Estimated by a model fitted to DFT

When Cu at an Al site paired with a Ge_Al substitution in α-Al2O3 in R-3c is calculated with ML-HSE06, the pair binding energy (Cu_Al(0) + Ge_Al(+1) → Cu_Al–Ge_Al(+1)) is 0.29 eV.
We ran ML-predicted HSE06 on C substituting for S as a nearest neighbour of K substituting for Mo in bulk 2H-MoS2 and found that its reaction energy gain for C_S(0) + K_Mo(0) → C_S–K_Mo(0) is 1.79 eV.
When the C-on-N substitution and Sr substituting for Ga side by side in wurtzite GaN in P63mc is calculated with ML-predicted HSE06, the binding energy of the pair in charge state +2 is 2.09 eV.
We ran ML-HSE06 on Ca on Be's site next to interstitial Cl in wurtzite BeO and found that its binding energy (positive if they attract) (Ca_Be(0) + Cl_i(-1) → Ca_Be–Cl_i(-1)) is 1.05 eV.
When Cl at a site normally held by N next to an interstitial Fe atom in bulk hexagonal BN is calculated with estimated HSE06, the complex binding energy with E_F at the conduction band's bottom is 2.57 eV.
When a single H interstitial directly beside an extra Fe atom between lattice sites in hafnon, HfSiO4 is calculated with ML-estimated HSE06, the complex binding energy for total charge -1 is 0.44 eV.
When P on C's site next to Se on C's site in diamond is calculated with ML-estimated HSE06, the energy lowering upon pairing, P_C(+1) + Se_C(0) → P_C–Se_C(+1) is -0.43 eV.
When a complex of substitutional magnesium on the tungsten sublattice and manganese in place of one tungsten atom in bulk 2H-WS2 is calculated with ML-predicted HSE06, the fixed-charge binding energy for Mg_W(-1) + Mn_W(+1) → Mg_W–Mn_W(0) is 0.8 eV.
When the Mo_In-S_O pair in c-In2O3 is calculated with ML-predicted HSE06, the fixed-charge binding energy for Mo_In(+2) + S_O(0) → Mo_In–S_O(+2) is 0.07 eV.
We ran ML-HSE06 on In occupying one Si site directly beside a single H atom replacing Si in c-Si and found that its binding energy (positive if they attract) (H_Si(-1) + In_Si(-1) → H_Si–In_Si(-2)) is 0.77 eV.
When C at a site normally held by W adjacent to an interstitial K atom in 2H-WSe2 in P63/mmc is calculated with surrogate HSE06, the binding energy (positive if they attract) (Fermi level at mid-gap) is 0.94 eV.
When the Na interstitial adjacent to a single Zn atom replacing Ga in monoclinic Ga2O3 is calculated with ML-estimated HSE06, the binding energy (positive if they attract) (between neutral defects) is 3.92 eV.
When the Sc_Hf-Si_Hf pair in monoclinic HfO2 is calculated with ML-predicted HSE06, the pair binding energy (Sc_Hf(-1) + Si_Hf(0) → Sc_Hf–Si_Hf(-1)) is 0.25 eV.
When a complex of Al on the Ga site and Ta at a Ga site in InGaZnO4 in P2/m (an ordered alloy) is calculated with ML-estimated HSE06, the binding energy when E_F lies at the conduction band's bottom is 0.08 eV.
When the Re_B-Cu_i complex in cubic BAs in F-43m is calculated with ML-predicted HSE06, the binding energy (positive if they attract) (Fermi level at the conduction band's bottom) is 0.96 eV.
We ran ML-HSE06 on the nearest-neighbour pair of interstitial Na and one Te atom in place of a host O atom in α-quartz SiO2 and found that its energy gain upon Te_O(+2) + Na_i(+1) → Te_O–Na_i(+3) is -1.33 eV.
When In substituting for Zn adjacent to P substituting for Zn in zinc-blende ZnS is calculated with surrogate HSE06, the binding energy of the +2 complex is -0.21 eV.
When P on O's site next to Ti on Mg's site in rock-salt MgO is calculated with surrogate HSE06, the complex binding energy with E_F at the conduction band's bottom is 0.63 eV.
When fluorine replacing a carbon atom next to antimony at a carbon site in 4H-SiC is calculated with surrogate HSE06, the binding energy (positive if they attract) (F_C(+1) + Sb_C(+1) → F_C–Sb_C(+2)) is 0.97 eV.
When a Co_i interstitial beside C substituting for Ti in rutile TiO2 in P42/mnm is calculated with ML-estimated HSE06, the association energy for C_Ti(0) + Co_i(+2) → C_Ti–Co_i(+2) is 0.95 eV.
When the Zn-on-Ge substitution adjacent to a single Zn atom replacing Ge in α-Ge is calculated with ML-HSE06, the charge-neutral pair binding energy is -0.11 eV.
We ran estimated HSE06 on a complex of a C atom occupying a Zr site and Re at a Zr site in HfZrO4 in Pc (an ordered alloy) and found that its binding energy, neutral complex from neutral partners is 0.4 eV.
We ran ML-estimated HSE06 on a nearest-neighbor pair of interstitial O and a Co interstitial in zinc-blende SiGe (an ordered alloy) and found that its binding energy evaluated at the conduction band's bottom is 0.37 eV.
We ran estimated HSE06 on an extra Li atom between lattice sites as a nearest neighbour of a single Ge atom replacing Zr in zircon, ZrSiO4 and found that its binding energy for Ge_Zr(0) + Li_i(+1) → Ge_Zr–Li_i(+1) is 0.37 eV.